# Surrogate-model predictions for real and hypothetical materials

With ML-r2SCAN with HSE06's shift, we obtain for glassy Zr0.95Al0.05O1.093N0.588 (remark: a learned potential made the glass; this method failed a lab check) a predicted optical band gap Eg from the Tauc plot of 3.3 eV.

With ML-r2SCAN with HSE06's shift, we obtain for glassy 57TiO2-43PbO (mol%) (remark: a learned potential made the glass; this method failed a lab check) a predicted optical band gap Eg from the Tauc plot of 3.5 eV.

Calculations on amorphous Sb29Pb29In25Se17 with ML-r2SCAN with HSE06's shift (remark: a learned potential made the glass; this method failed a lab check) yield a predicted optical band gap Eg from the Tauc plot of 0.4 eV.

With ML-r2SCAN with HSE06's shift, we obtain for amorphous Al62Ti24Sc14 oxide (remark: a learned potential made the glass; this method failed a lab check) a predicted optical band gap Eg from the Tauc plot of 4.4 eV.

With ML-r2SCAN with HSE06's shift, we obtain for glassy 66.7HfO2-24Al2O3-9.3Sc2O3 (mol%) (remark: a learned potential made the glass; this method failed a lab check) a predicted optical band gap Eg from the Tauc plot of 5.7 eV.

With ML-r2SCAN with HSE06's shift, we obtain for amorphous Zr54Ti43Nb3 oxide (remark: a learned potential made the glass; this method failed a lab check) a predicted optical band gap Eg from the Tauc plot of 4.2 eV.

Calculations on glassy 47.1Al2O3-44.1SiO2-8.8ZrO2 (mol%) with ML-r2SCAN with HSE06's shift (remark: a learned potential made the glass; this method failed a lab check) yield a predicted optical band gap Eg from the Tauc plot of 5.8 eV.

Calculations on glassy 68.3HfO2-19.8Ta2O5-12BaO (mol%) with ML-r2SCAN with HSE06's shift (remark: a learned potential made the glass; this method failed a lab check) yield a predicted optical band gap Eg from the Tauc plot of 5.0 eV.

With ML-r2SCAN with HSE06's shift, we obtain for glassy 80.2SnO2-14.4Ta2O5-5.4In2O3 (mol%) (remark: a learned potential made the glass; this method failed a lab check) a predicted optical band gap Eg from the Tauc plot of 3.2 eV.

Calculations on glassy 48.8ZrO2-34.9HfO2-16.3Y2O3 (mol%) with ML-r2SCAN with HSE06's shift (remark: a learned potential made the glass; this method failed a lab check) yield a predicted optical band gap Eg from the Tauc plot of 5.2 eV.

Calculations on amorphous As4P80Se16 with ML-r2SCAN with HSE06's shift (remark: a learned potential made the glass; this method failed a lab check) yield a predicted optical band gap Eg from the Tauc plot of 1.5 eV.

With ML-r2SCAN with HSE06's shift, we obtain for amorphous La53Tm25Si22 oxide (remark: a learned potential made the glass; this method failed a lab check) a predicted optical band gap Eg from the Tauc plot of 5.5 eV.